# Surrogate-model predictions for materials that may not exist

| Crystal | Space group | Method | Estimated band-gap energy [eV] |
|---|---|---|---|
| CuY2O4 | Imma, #74 | ML-HSE06 hybrid DFT | 3.28 |
| Ge2H3BF4LiN | P21/c, #14 | ML-HSE06 hybrid DFT | 5.15 |
| lithium scandate | I41/amd, #141 | ML-HSE06 hybrid DFT | 5.76 |
| SrZnTe2 | R3m, #160 | ML-HSE06 hybrid DFT | 1.39 |